These calculated values have been blurred a little, so none is exact.

For a system consisting of the Ga-Zn pair ($\mathrm{Ga_{Al}}$–$\mathrm{Zn_{Al}}$) in wurtzite AlN, the approximate DFT (r2SCAN) lowest energy found at a separation of 4.37 Å relative to the nearest-neighbor pair (charge state -1) is 0.1 eV.
Result for the C-vacancy pair ($\mathrm{C_{N}}$–$\mathrm{V_{B}}$) in BN (F$\bar{4}$3m) (remark: C_N–v_B(-3) may not be converged; C_N–v_B can rearrange into a lower defect), approximate PBE0 level, (-2/-3) charge transition level above the VBM: about 4.96 eV.
In approximate r2SCAN+rVV10 with HSE06 band edges, the hole barrier height associated with ML GaSe on an Ir (111) electrode (remark: this method failed a lab check: a barrier's change between two contacts, against spectra) is about 1.76 eV.
For the Ca-vacancy pair ($\mathrm{Ca_{Ga}}$–$\mathrm{V_{Ga}}$) in β-Ga$_2$O$_3$ (remark: Ca_Ga–v_Ga(-3) may not be converged; Ca_Ga–v_Ga can rearrange into a lower defect), the approximate DFT (r2SCAN) metastable (-2/-3) charge transition level above the VBM is about 1.94 eV.
Within approximate r2SCAN+rVV10, the ideal work of separation (unrelaxed) for ML ZrS$_3$ on a Pt (111) electrode comes to 1.3 J/m².
We consider O on P's site next to a vacancy of P in zinc-blende InP (F-43m) (remark: the host may rearrange around O_P–v_P(+2); the host may rearrange around O_P–v_P(0)), for which the approximate hybrid DFT (HSE06) (+2/0) charge transition level below the CBM is about 0.42 eV.
Modelling a selenium–zinc divacancy ($\mathrm{V_{Se}}$–$\mathrm{V_{Zn}}$) in zinc-blende SeZn with approximate hybrid DFT (HSE06), one finds that the E$_{bind}$ for neutral pair from neutral constituents (energy cost of separating the pair) is 4.3 eV.
Within approximate DFT (r2SCAN), the metastable (0/-1) charge transition level above the VBM for the K interstitial in α-quartz O$_2$Si (remark: the host may rearrange around K_i(-1)) comes to about 5.1 eV.
Entry for the Si-Sn pair ($\mathrm{Si_{As}}$–$\mathrm{Sn_{Ga}}$) in ZB AsGa: approximate hybrid DFT (HSE06) E$_{bind}$ for neutral pair from neutral constituents (energy cost of separating the pair) = 1.8 eV.
Note that the approximate hybrid DFT (HSE06) E$_{bind}$ for $\mathrm{Zr_{Si}}^{×}$ + $\mathrm{Cu_{i}}^{••}$ ⇌ ($\mathrm{Zr_{Si}}$–$\mathrm{Cu_{i}}$)$^{••}$ (energy cost of separating the pair) for the Zr-Cu pair ($\mathrm{Zr_{Si}}$–$\mathrm{Cu_{i}}$) in low quartz (O$_2$Si) is about 0.07 eV.
